Estimates, from a fitted model

# ML-estimated static permittivity; ML-estimated thermal conductivity [W/(m K)]
Sr3ZrSi2O9: 12 2.14
Ca2Sm2TiO7: 31 1.75
Pb0.78Sr0.22F2 (Fm-3m): 22 0.89
RbGaO2: 9 4.24
YFe0.7Ga0.3O3: 21 4.28
CoI3: 6.5 1.08
Cu2Mo3O8: 19 3.91
GaP2H3O8: 5.6 2.22
Ca2NiPb6Se4O21: 21 1.11
Ca2NbPrO6: 30 1.86
ZnHfTa2O8: 24 2.29
Rb8CeO6: 11 1.18
Ba3Zr3W2O15: 29 1.89
Mn7Zn3O15: 12 3.95
CuH4Pb2(BrO2)2: 11 1.35
Sr3Ge4Fe2O14 (P321): 11 2.53
Ba3V3ClO10: 10 1.74
MgBrO: 5.8 3.97
Rb0.02Cs0.98NbSe2O7: 21 1.23
NdAlS3: 19 1.41
Ba0.6Sb0.4: 22 0.95
Na3TaO4: 11 2.56
SrTi(GeO3)3: 13 1.99
Fe2PBrO4: 7.4 2.59
BaV4O10: 16 1.55
Sr0.2Ba1.8MgGe2O7: 9 2.04
Ni1.53Mn1.47P2O8: 7.9 3.45
Na0.98Ag1.02MoO4: 8 1.19
EuZrAsO6: 15 5.3
Ba3Bi2CeO5S3: 31 1.22
Be2GePd3Se7: 12 3.01
Cs8SnSb4: 13 0.401